These calculated values have been blurred a little, so none is exact

[approximate HSE06] cubic Y2O3 (Ia-3), oxygen atom at an interstitial site beside a hafnium atom occupying an yttrium site: pair binding energy (Hf_Y(0) + O_i(-2) → Hf_Y–O_i(-2)) = 0.35 eV
[approximate HSE06] alpha-quartz SiO2, nearest-neighbour configuration of substitutional Sn on the Si site and substitutional Al on the Si site: energy gain upon Al_Si(0) + Sn_Si(0) → Al_Si–Sn_Si(0) = -0.38 eV